Approximate values from a learned model (not simulated directly):

crystal, theory, remark, hole barrier from the first layer into the second [eV]
"Ga0.6875In0.3125As/Al0.5In0.5As, pseudomorphic on GaSb(110)", ML-HSE06 + spin-orbit coupling, this method failed a lab check, 0.32